Estimates, from a fitted model

Columns: ML-estimated band gap [eV]; ML-estimated volume per atom [Å³]
Zn₂SiS₄ | 3.70 20.4
Tl₄Sn₇Se₁₆ | 1.18 28.6
Cs₂LiBiCl₆ | 3.47 30.3
SrCr₃H₅O₈ | 2.81 9.10
Pd₀.₅Pt₁.₅PH₂CO₇ | 2.33 12.42
ZnCuPSe₄ | 1.94 22.5
AgSbSe₀.₅S₁.₅ | 1.55 23.5
CdAg₂SiS₄ | 2.72 21.9
EuY₂O₄ | 2.74 14.83
CuIn0.45Al0.55Se2 | 1.70 22.8
orthorhombic KSnAsS₄.₉₉Se₀.₀₁ (Pbam, #55) | 2.09 26.1
AgAl₀.₉₈Gd₀.₀₂Se₂ | 2.61 24.1
In₀.₅₂Ga₀.₇As₀.₃P₀.₄₈ | 0.90 22.8
Ni₁.₅₃Mg₀.₄₇GeO₄ | 3.85 10.01
Ba₂YInS₅ | 2.98 26.6
monoclinic Y₂SiAg₂Se₆ (Cc, #9) | 2.03 23.8
RbZn₂Br₃ | 4.11 31.5
Nd₄(GeTe₄)₃ | 0.49 30.8
tetragonal CaGeAs₂ (I4̄2d, #122) | 1.12 24.4
Pb₀.₇₆Sn₀.₂₄S | 0.91 25.7
Ce₀.₉₂Zr₀.₀₈O₂ | 3.20 13.35
Cs₂S₀.₂₅Se₀.₇₅O₄ | 5.33 21.4
Na₃SbP₂O₈ | 4.46 13.15
TlSb₀.₁Bi₀.₉S₂ | 0.70 26.7
Cd₀.₉Zn₀.₁F₂ | 6.73 12.81
KRb₂InCl₆ | 4.55 30.8
SrSnN₂ | 1.83 14.64
H₂CBrF | 6.02 14.87
orthorhombic Ta₂Bi₂PbO₉ (Cmc2₁, #36) | 3.41 13.90
tetragonal Li₂H₄Pd (P4₂/mnm, #136) | 2.56 9.67
In0.02As0.98S | 2.17 25.2
Cs₃Bi₀.₉Sb₁.₁Br₉ | 2.39 38.5